Q: What does ML-r²SCAN give for RbB₃H₈ (space group P2₁/m, no. 11)?
A: The high-frequency dielectric constant is 2.39.

Task: estimate the ML-r²SCAN result for V2AlC on ZnO(0001).
Answer: energy per unit interface area -2.53 J/m^2

Q: What does ML-r²SCAN give for the amorphous SiO₂/HfO₂ interface with 10.9×10¹⁴ cations per cm² (50% C, 50% Gd) added as an oxide layer (remark: a learned potential made the glass; this method failed a lab check; the HfO2 is largely crystalline)?
A: The threshold voltage shift ΔV_th is -0.480 V.

Task: estimate the ML-r2SCAN+rVV10 with HSE06 band edges result for a CuAu(101)/BiOCl(001) stack.
Answer: electron barrier height 0.08 eV

Q: What does ML-r2SCAN+rVV10 give for Ga₇Sb₁₅Se₇₈ glass (remark: a learned potential made the glass)?
A: The ρ is 4.71 g cm⁻³.

Task: estimate the ML-HSE result for a substitutional Ag impurity at the Cd site (Ag(Cd)) in cadmium sulfide CdS (space group P6₃mc, no. 186) (remark: further charges may be stable).
Answer: ε(+1/0) − E_v 0.08 eV

Task: estimate the ML model of a dielectric-dependent hybrid+SOC result for the interface of KNbO₃ with LaScₓY₁₋ₓO₃ (x = 0.25), (001) orientation, at the in-plane lattice constant of LaYO₃ (remark: this method failed a lab check).
Answer: ΔE_c (second layer relative to the first layer) 3.66 eV

Task: estimate the ML-r2SCAN with HSE06 band edges result for a substitutional Br impurity at the O site (Br(O)) in magnesium tungsten oxide MgW₂O₅ (space group Pbcn, no. 60) (in the growth regime where the defect forms most readily) (remark: further charges may be stable).
Answer: midgap formation energy 2.45 eV

Task: estimate the ML-r2SCAN+rVV10 result for a (311̄)-oriented V₄CTe₅ surface (space group C2/m, no. 12).
Answer: electron work function 4.84 eV

Q: What does ML-r2SCAN+rVV10 with HSE06 band edges give for the PtIn₂(110) [Fm3̄m]/BaF₂(111) [Fm3̄m] interface, coincidence cell 2 (remark: this method failed a lab check)?
A: The electron barrier height is 3.14 eV.

Q: What does ML-r2SCAN on a learned potential's paths give for Ba vacancy migration in barium strontium niobium oxide Ba₃SrNb₂O₉ (space group P6₃/mmc, no. 194) (ion charge: 2, path: the easiest)?
A: The E_mig is 1.79 eV.

Task: estimate the ML model of a learned potential result for Ge₃₄Si₃₃Se₃₃ glass.
Answer: ρ 3.95 g cm⁻³

Q: What does ML-r²SCAN give for Pd solute in Ti at 650 K?
A: The GB segregation free energy is -0.32 eV.

Task: estimate the ML-r²SCAN result for RuNa9Si2 (space group P4/mmm).
Answer: ω_p 3.16 eV

Q: What does ML-HSE give for a missing S atom (v(S)) in Sr₈Se₇S (space group P1̄, no. 2) (remark: further charges may be stable)?
A: The ε(0/-1) − E_v is 3.43 eV.

Task: estimate the ML-HSE result for the zinc aluminum telluride ZnAl₂Te₄ (space group P4̄2m, no. 111).
Answer: shear modulus 22.0 GPa

Q: What does ML-r2SCAN+U give for the calcium barium molybdenum oxide CaBaMo₂O₈ (space group I4̄m2, no. 119)?
A: The hole effective mass m_p* is 4.7 m0.

Task: estimate the ML-r2SCAN+rVV10 with HSE06 band edges result for the 1L ZrSe₂/TaSe₂ interface (remark: this method failed a lab check).
Answer: electron barrier height 0.64 eV

Task: estimate the ML-r2SCAN+U result for a (001)-oriented Cr₂GeO₅ surface (space group I4₁/amd, no. 141).
Answer: surface energy γ 1.41 J/m^2

Q: What does ML-r²SCAN give for a neutral missing Co atom (v(Co)) in tantalum cobalt phosphide TaCoP (space group Pnma, no. 62) (at the Co-rich extreme)?
A: The formation energy is 0.68 eV.

Task: estimate the ML-r2SCAN+rVV10 result for double-layer LaBr₃ (remark: this method failed a lab check).
Answer: ideal work of separation 0.286 J/m^2

Q: What does ML-GGA-PBEsol give for Hf3InB5 (space group P-6m2)?
A: The shear modulus is 123 GPa.

Q: What does ML-r2SCAN+rVV10 give for In₄Ca₁₂N₃Se (space group Im3̄m, no. 229)?
A: The shear modulus is 35.7 GPa.

Q: What does ML-r2SCAN+U give for the protactinium vanadium oxide PaVO₅ (space group P2₁/c, no. 14)?
A: The enthalpy of formation is -3.13 eV atom⁻¹.

Q: What does ML-r²SCAN give for Ca₄RhCo intermetallic (space group C2/c, no. 15)?
A: The ω_p is 2.03 eV.

Q: What does ML-r²SCAN give for the (201̄) surface of calcium chromium tantalum oxide Ca₂CrTaO₆ (space group C2/m, no. 12)?
A: The r²SCAN adsorption energy of Cl is -1.41 eV.

Q: What does ML-r²SCAN give for NiPd₃ intermetallic (space group P6₃/mmc, no. 194)?
A: The shear modulus is 48.8 GPa.

Q: What does ML-r²SCAN give for MgZrAu intermetallic (space group P6̄2m, no. 189)?
A: The ω_p is 2.89 eV.

Q: What does ML-r²SCAN give for Al and Ni on each other's sites in ScNiAl2 (space group Cmcm) (charge: 0)?
A: The formation energy of a pair of neighbouring anti-site defects is 1.77 eV.

Task: estimate the ML-r²SCAN result for the rubidium beryllium silicide Rb₇BeSi₈ (space group Pa3̄, no. 205).
Answer: bulk modulus B 17.5 GPa

Task: estimate the ML-r2SCAN+rVV10 result for the magnesium cadmium zinc sulfide Mg₂Cd₅Zn₂S₉ (space group C2, no. 5).
Answer: predicted energy gap 2.21 eV

Q: What does an ML model of a dielectric-dependent hybrid+SOC give for the interface of KₓNa₁₋ₓTaO₃ (x = 0.5) with K₀.₅Na₀.₅Nb₀.₅Sb₀.₅O₃, (001) orientation, at the in-plane lattice constant of SrSn₀.₅Ti₀.₅O₃ (remark: this method failed a lab check)?
A: The ΔE_v (first layer relative to the second layer) is 0.22 eV.